Compound  Space group  System  Functional  Result
Ca₂PtO₄  Pbca  -  ML-DFT (r2SCAN)  r2SCAN-BTE orientationally averaged lattice thermal conductivity at 300 K in the isotopically pure limit 6 W/mK
CsCa₂Cl₅  Cmmm  -  ML-r²SCAN+rVV10  r2SCAN-BTE orientationally averaged lattice thermal conductivity at 300 K in the isotopically pure limit 1.1 W/mK
La2O2(TeO4)  C2/c  at 300 K  ML-DFT (r2SCAN)  lattice thermal conductivity without isotope scattering 4 W/mK
AgCd2GaO4  C2/m  at 300 K  ML-DFT (r2SCAN)  lattice thermal conductivity without isotope scattering 7 W/mK
Na₂MnGeO₄  Pc  evaluated at temperature T = 300 K  ML-r²SCAN+U  lattice thermal conductivity without isotope scattering 6 W/mK
Dy₇Zr₃TiIn₇S₂₂  Amm2  evaluated at temperature T = 300 K  ML-r²SCAN+rVV10  lattice thermal conductivity without isotope scattering 0.8 W/mK
ZnCO₃  C2/c  evaluated at temperature T = 300 K  ML-r²SCAN+U  lattice thermal conductivity without isotope scattering 3 W/mK
Sr₃Ca₆SiO₁₁  P321  evaluated at temperature T = 300 K  ML-DFT (r2SCAN)  lattice thermal conductivity without isotope scattering 2.7 W/mK
Ag₂Ga₂Te₃Se  C2  -  ML-DFT (r2SCAN)  r2SCAN-BTE orientationally averaged lattice thermal conductivity at 300 K in the isotopically pure limit 1.1 W/mK
MgZnSi₂As₄  I4̄  evaluated at temperature T = 300 K  ML-DFT (r2SCAN)  lattice thermal conductivity without isotope scattering 17 W/mK
Cs₃As₅O₉  P31m  evaluated at temperature T = 300 K  ML-DFT (r2SCAN)  lattice thermal conductivity without isotope scattering 0.7 W/mK
Li₂SnSeS₂  Cmc2₁  -  ML-r²SCAN+rVV10  r2SCAN-BTE orientationally averaged lattice thermal conductivity at 300 K in the isotopically pure limit 6 W/mK
Gd₃NiGaS₇  P6₃  evaluated at temperature T = 300 K  ML-DFT (r2SCAN)  lattice thermal conductivity without isotope scattering 1.8 W/mK
LiGaPo2  I4/mcm  temperature: 300  ML-r²SCAN+rVV10  r2SCAN-BTE orientationally averaged lattice thermal conductivity at 300 K in the isotopically pure limit 1.7 W/mK
Ba₁₃Mg₅TiO₂₆  P1  -  ML-DFT (r2SCAN)  r2SCAN-BTE orientationally averaged lattice thermal conductivity at 300 K in the isotopically pure limit 1.4 W/mK
BaSiGeAs₂  P4₂mc  temperature: 300  ML-DFT (r2SCAN)  r2SCAN-BTE orientationally averaged lattice thermal conductivity at 300 K in the isotopically pure limit 1.3 W/mK
LiGaSi5As6  P31m  -  ML-DFT (r2SCAN)  r2SCAN-BTE orientationally averaged lattice thermal conductivity at 300 K in the isotopically pure limit 11 W/mK
Mg₅MnSe₆  C2/m  evaluated at temperature T = 300 K  ML-r²SCAN+rVV10  lattice thermal conductivity without isotope scattering 5 W/mK
InTaO₄  I4₁md  temperature: 300  ML-DFT (r2SCAN)  r2SCAN-BTE orientationally averaged lattice thermal conductivity at 300 K in the isotopically pure limit 10 W/mK
KMnTiSe₃  P1̄  evaluated at temperature T = 300 K  ML-DFT (r2SCAN)  lattice thermal conductivity without isotope scattering 1.3 W/mK
Ag₂CdSiTe₄  Pc  -  ML-r²SCAN+rVV10  r2SCAN-BTE orientationally averaged lattice thermal conductivity at 300 K in the isotopically pure limit 0.6 W/mK
Co₂Al₄O₉  P3̄  evaluated at temperature T = 300 K  ML-DFT (r2SCAN)  lattice thermal conductivity without isotope scattering 32 W/mK
MgCa₂Sb₂  P3̄m1  -  ML-r²SCAN+rVV10  r2SCAN-BTE orientationally averaged lattice thermal conductivity at 300 K in the isotopically pure limit 1.9 W/mK
Li2MgSiTe3Se  Pna21  -  ML-DFT (r2SCAN)  r2SCAN-BTE orientationally averaged lattice thermal conductivity at 300 K in the isotopically pure limit 3 W/mK
Ba3Ti2GeO9  Cc  at 300 K  ML-DFT (r2SCAN)  lattice thermal conductivity without isotope scattering 2.7 W/mK
MoAlS  P2₁/c  evaluated at temperature T = 300 K  ML-DFT (r2SCAN)  lattice thermal conductivity without isotope scattering 12 W/mK
TmAlBiTe₄  P1̄  -  ML-DFT (r2SCAN)  r2SCAN-BTE orientationally averaged lattice thermal conductivity at 300 K in the isotopically pure limit 1.0 W/mK
SrMg₅Tl₂Te₃Se₄  I4₁/acd  evaluated at temperature T = 300 K  ML-DFT (r2SCAN)  lattice thermal conductivity without isotope scattering 0.7 W/mK
Cu2Nb4O11  Cc  -  ML-DFT (r2SCAN)  r2SCAN-BTE orientationally averaged lattice thermal conductivity at 300 K in the isotopically pure limit 1.4 W/mK
LaTmP₂S₂  P1  evaluated at temperature T = 300 K  ML-r²SCAN+rVV10  lattice thermal conductivity without isotope scattering 5 W/mK
Ni₂CaGe₆O₆N₆  R3̄  evaluated at temperature T = 300 K  ML-DFT (r2SCAN)  lattice thermal conductivity without isotope scattering 5 W/mK
MgTaVO₆  P2₁  evaluated at temperature T = 300 K  ML-r²SCAN+U  lattice thermal conductivity without isotope scattering 4 W/mK